Surrogate-model predictions for possibly hypothetical materials (not simulated directly)

Calculations on In0.1875Al0.8125N/In0.125Al0.625Ga0.25N on AlN(0001) with ML-HSE06 + SOC (remark: this method failed a lab check) yield an electron barrier from In0.1875Al0.8125N into In0.125Al0.625Ga0.25N of 0.03 eV.
With ML-HSE06 + SOC, we obtain for the junction between In0.75Al0.25As0.4375P0.5625 and GaAs0.125Sb0.875, coherently strained to (001)-oriented InP (remark: this method failed a lab check) an electron barrier from In0.75Al0.25As0.4375P0.5625 into GaAs0.125Sb0.875 of 0.34 eV.
Calculations on the junction between In0.9375Al0.0625As0.5625P0.4375 and InP0.625Sb0.375, coherently strained to (110)-oriented GaSb with ML-HSE06 + SOC (remark: this method failed a lab check) yield an electron barrier from In0.9375Al0.0625As0.5625P0.4375 into InP0.625Sb0.375 of 0.26 eV.
With ML-HSE06 + SOC, we obtain for Al0.1875Ga0.8125As/ZnS0.625Se0.125Te0.25 on GaAs(001) (remark: this method failed a lab check) an electron barrier from Al0.1875Ga0.8125As into ZnS0.625Se0.125Te0.25 of 0.05 eV.
Calculations on the junction between MgSe and MgS0.625Te0.375, coherently strained to (001)-oriented AlP with ML-HSE06 + SOC (remark: this method failed a lab check) yield an electron barrier from MgSe into MgS0.625Te0.375 of 0.03 eV.
With ML-HSE06 + SOC, we obtain for the junction between Al0.875Ga0.125N and Cd0.125Zn0.875O, coherently strained to (0001)-oriented In0.3125Al0.6875N (remark: this method failed a lab check) an electron barrier from Al0.875Ga0.125N into Cd0.125Zn0.875O of -1.58 eV.
Calculations on the junction between In0.3125Ga0.6875P and Hg0.4375Zn0.5Mg0.0625S0.875Te0.125, coherently strained to (110)-oriented Ge with ML-HSE06 + SOC (remark: this method failed a lab check) yield an electron barrier from In0.3125Ga0.6875P into Hg0.4375Zn0.5Mg0.0625S0.875Te0.125 of -0.83 eV.
Calculations on Zn0.75Cd0.25S0.0625Te0.9375/AlSb on GaSb(001) with ML-HSE06 + SOC (remark: this method failed a lab check) yield an electron barrier from Zn0.75Cd0.25S0.0625Te0.9375 into AlSb of 0.21 eV.
Calculations on the junction between In0.1875Al0.1875Ga0.625As and Cd0.3125Mg0.6875S, coherently strained to (001)-oriented GaAs with ML-HSE06 + SOC (remark: this method failed a lab check) yield an electron barrier from In0.1875Al0.1875Ga0.625As into Cd0.3125Mg0.6875S of 0.07 eV.
With ML-HSE06 + SOC, we obtain for the junction between InAs and In0.0625Ga0.9375As0.125Sb0.875, coherently strained to (001)-oriented AlP0.25Sb0.75 (remark: this method failed a lab check) an electron barrier from InAs into In0.0625Ga0.9375As0.125Sb0.875 of 0.79 eV.
With ML-HSE06 + SOC, we obtain for the junction between Si0.5Ge0.5 and Sn, coherently strained to (110)-oriented GaAs (remark: this method failed a lab check) an electron barrier from Si0.5Ge0.5 into Sn of -0.10 eV.
With ML-HSE06 + SOC, we obtain for the junction between GaAs and Al0.5Ga0.5As0.75P0.25, coherently strained to (001)-oriented GaAs0.25Sb0.75 (remark: this method failed a lab check) an electron barrier from GaAs into Al0.5Ga0.5As0.75P0.25 of 0.43 eV.
With ML-HSE06 + SOC, we obtain for the junction between InAs and InAs0.4375P0.5625, coherently strained to (001)-oriented InAs (remark: this method failed a lab check) an electron barrier from InAs into InAs0.4375P0.5625 of 0.27 eV.
Calculations on Hg0.25Zn0.75Se/ZnS0.375Te0.625 on InP(001) with ML-HSE06 + SOC (remark: this method failed a lab check) yield an electron barrier from Hg0.25Zn0.75Se into ZnS0.375Te0.625 of 0.85 eV.
Calculations on the junction between Zn0.9375Cd0.0625S0.1875Se0.8125 and GaAs, coherently strained to (001)-oriented GaAs with ML-HSE06 + SOC (remark: this method failed a lab check) yield an electron barrier from Zn0.9375Cd0.0625S0.1875Se0.8125 into GaAs of -0.06 eV.
With ML-HSE06 + SOC, we obtain for the junction between Hg0.6875Mg0.3125Se and Hg0.375Cd0.5625Mg0.0625S0.375Se0.375Te0.25, coherently strained to (001)-oriented GaAs (remark: this method failed a lab check) an electron barrier from Hg0.6875Mg0.3125Se into Hg0.375Cd0.5625Mg0.0625S0.375Se0.375Te0.25 of 0.22 eV.
Calculations on the junction between In0.5Ga0.5As0.9375Sb0.0625 and In0.4375Ga0.5625As0.9375Sb0.0625, coherently strained to (001)-oriented Zn0.375Cd0.625Se with ML-HSE06 + SOC (remark: this method failed a lab check) yield an electron barrier from In0.5Ga0.5As0.9375Sb0.0625 into In0.4375Ga0.5625As0.9375Sb0.0625 of 0.00 eV.
With ML-HSE06 + SOC, we obtain for the junction between GaAs and In0.1875Al0.8125P, coherently strained to (001)-oriented GaAs0.5P0.5 (remark: this method failed a lab check) an electron barrier from GaAs into In0.1875Al0.8125P of -0.28 eV.
With ML-HSE06 + SOC, we obtain for In0.25Al0.1875Ga0.5625As/In0.1875Al0.8125As0.6875Sb0.3125 on InAs0.5P0.5(001) (remark: this method failed a lab check) an electron barrier from In0.25Al0.1875Ga0.5625As into In0.1875Al0.8125As0.6875Sb0.3125 of 0.72 eV.
Calculations on the junction between In0.3125Al0.6875As0.5P0.5 and Al0.8125Ga0.1875As, coherently strained to (001)-oriented GaAs with ML-HSE06 + SOC (remark: this method failed a lab check) yield an electron barrier from In0.3125Al0.6875As0.5P0.5 into Al0.8125Ga0.1875As of 0.07 eV.
With ML-HSE06 + SOC, we obtain for Al0.3125Ga0.6875As0.25Sb0.75/In0.6875Al0.3125As0.5P0.5 on In0.75Al0.25As(001) (remark: this method failed a lab check) an electron barrier from Al0.3125Ga0.6875As0.25Sb0.75 into In0.6875Al0.3125As0.5P0.5 of -0.39 eV.
Calculations on the junction between In0.6875Ga0.3125As and Hg0.6875Cd0.1875Mg0.125S0.875Se0.125, coherently strained to (001)-oriented InAs with ML-HSE06 + SOC (remark: this method failed a lab check) yield an electron barrier from In0.6875Ga0.3125As into Hg0.6875Cd0.1875Mg0.125S0.875Se0.125 of -0.16 eV.
Calculations on In0.3125Ga0.6875Sb/GaAs0.625Sb0.375 on GaSb(001) with ML-HSE06 + SOC (remark: this method failed a lab check) yield an electron barrier from In0.3125Ga0.6875Sb into GaAs0.625Sb0.375 of -0.43 eV.
With ML-HSE06 + SOC, we obtain for the junction between In0.9375Ga0.0625As0.9375Sb0.0625 and AlAs0.5Sb0.5, coherently strained to (001)-oriented GaSb (remark: this method failed a lab check) an electron barrier from In0.9375Ga0.0625As0.9375Sb0.0625 into AlAs0.5Sb0.5 of 1.08 eV.
Calculations on the junction between InP and ZnSe, coherently strained to (001)-oriented GaAs with ML-HSE06 + SOC (remark: this method failed a lab check) yield an electron barrier from InP into ZnSe of 0.33 eV.
Calculations on the junction between GaAs0.25Sb0.75 and Al0.3125Ga0.6875As0.5Sb0.5, coherently strained to (001)-oriented GaAs0.25Sb0.75 with ML-HSE06 + SOC (remark: this method failed a lab check) yield an electron barrier from GaAs0.25Sb0.75 into Al0.3125Ga0.6875As0.5Sb0.5 of 0.12 eV.
With ML-HSE06 + SOC, we obtain for the junction between AlP and CdS0.6875Te0.3125, coherently strained to (001)-oriented GaAs (remark: this method failed a lab check) an electron barrier from AlP into CdS0.6875Te0.3125 of -0.31 eV.
With ML-HSE06 + SOC, we obtain for In0.375Ga0.625As0.8125Sb0.1875/InP on In0.375Ga0.625As(001) (remark: this method failed a lab check) an electron barrier from In0.375Ga0.625As0.8125Sb0.1875 into InP of 0.20 eV.
With ML-HSE06 + SOC, we obtain for AlAs/In0.8125Al0.1875P on InP(001) (remark: this method failed a lab check) an electron barrier from AlAs into In0.8125Al0.1875P of -0.08 eV.
Calculations on ZnSe/GaAs0.3125P0.6875 on GaAs(001) with ML-HSE06 + SOC (remark: this method failed a lab check) yield an electron barrier from ZnSe into GaAs0.3125P0.6875 of 0.10 eV.
With ML-HSE06 + SOC, we obtain for the junction between AlAs0.3125Sb0.6875 and MgS0.4375Se0.5625, coherently strained to (001)-oriented InP (remark: this method failed a lab check) an electron barrier from AlAs0.3125Sb0.6875 into MgS0.4375Se0.5625 of -0.06 eV.
With ML-HSE06 + SOC, we obtain for the junction between Si0.09375Ge0.90625 and Si, coherently strained to (001)-oriented Si0.84375Ge0.15625 (remark: this method failed a lab check) an electron barrier from Si0.09375Ge0.90625 into Si of -0.45 eV.